Machine-learning estimates, not calculations

## film of GdVO4(110) [I41/amd] on 4H SiC(10-10)
surrogate r²SCAN+rVV10 results
work of separation per unit area: 2.2 J m-2

## film of GeSb2Te4(0001) [R-3m] on ZrO2(110) [Fm-3m]
surrogate r²SCAN+rVV10 results
work of separation per unit area: 0.4 J m-2

## Fm-3m Al(111) on R-3 CaSnF6(11-20)
surrogate r²SCAN+rVV10 results
remark: this method failed a lab check: work of separation
work of separation per unit area: 1.6 J m-2

## P6/mmm VB2(10-11) on Pnma BaCu2Se2(001)
surrogate r²SCAN+rVV10 results
remark: this method failed a lab check: work of separation
work of separation per unit area: 1.8 J m-2

## film of TaO2(100) [P42/mnm] on Tm2O2S(0001) [P-3m1]
surrogate r²SCAN+rVV10 results
remark: this method failed a lab check: work of separation
work of separation per unit area: 1.6 J m-2

## film of Cd(0001) [P63/mmc] on YB4(100) [P4/mbm]
surrogate r²SCAN+rVV10 results
work of separation per unit area: 1.7 J m-2

## film of LaSe(100) [Fm-3m] on Cu2ZnGeSe4(001) [I-42m]
surrogate r²SCAN+rVV10 results
remark: this method failed a lab check: work of separation
work of separation per unit area: 1.2 J m-2

## film of TiN(100) [Fm-3m] on PdSb2(100) [Pa-3]
surrogate r²SCAN+rVV10 results
work of separation per unit area: 1.1 J m-2